Values estimated by a neural network for real and hypothetical materials (not simulated directly).

ML-r2SCAN+SOC run on Sr3MgSe4 [No. 123] finished: conduction spin splitting coefficient α = 0.000 eV Å
ML-r2SCAN+U run on Ba4Mn3GeO12 [No. 166] finished: predicted least direct gap = 2.4 eV
ML-r2SCAN+rVV10 run on Zr2Ga3Fe3Te12 [No. 161] finished: cohesive energy = 3.7 eV/atom
ML-r2SCAN+SOC run on KMg2H2F5 [No. 14] finished: conduction spin splitting coefficient α = 0.000 eV Å
ML-r2SCAN+rVV10 run on NbV7PbSe17 [No. 160] finished: reflectance (650 nm) = 38 %
ML-r2SCAN shifted to the HSE06 gap run on YAgS2 [No. 74] finished: refractive index at 589 nm = 2.7
ML-r2SCAN and r2SCAN+rVV10 run on BaCa2SbN [No. 2] finished: reflectance below the gap = 0.23
ML-DFT-r2SCAN run on MgAg6Zn8 [No. 148] finished: mean interband ε2 from 800 to 2500 nm = 25
ML-r2SCAN+rVV10 and r2SCAN run on Mg4In7Se13S [No. 155] finished: strongest infrared line = 226 cm-1
ML-r2SCAN+rVV10 run on Cr2SnWSO10 [No. 2] finished: bulk over shear modulus = 1.8
ML-DFT-r2SCAN run on YAgSe2 [No. 10] finished: hole density of states mass = 0.8 m_e
ML-DFT-r2SCAN run on LiCuF5 [No. 15] finished: vibrational free energy (100 K) = 54 meV/atom
ML-DFT-r2SCAN run on Ti3CrP4 [Pm-3m] finished: volume = 15 Å³ per atom
ML-DFT-r2SCAN run on RbSn3Ge3PF24 [No. 2] finished: electron Frohlich coupling = 8
ML-r2SCAN+rVV10 run on KMo3Si6P12 [No. 189] finished: net magnetic moment = 0.00 μB per atom
ML-DFT-r2SCAN run on NaLi2EuV2Cu2O11 [No. 2] finished: distance to the next valence band of its spin = 0.02 eV